Surrogate-model predictions

| Compound | Theory | Ideal work of separation (W_sep) [J/m2] |
|---|---|---|
| I4/m Ti₄O₅ (001)/P6/mmm vanadium diboride (10-12) interface | ML-r²SCAN+rVV10 | 3.74 |
| Fddd titanium digermanide (111)/Pm-3m TbZn (110) interface | ML-r²SCAN+rVV10 | 2.24 |
| Pm-3m LiTl(110) on P4132 Ta3Al2C(100) | ML-r²SCAN+rVV10 | 2.14 |
| Pmn2₁ Te₂SO₇ (010)/I-42m Cu₂CdSnTe₄ (001) interface | ML-r²SCAN+rVV10 | 0.19 |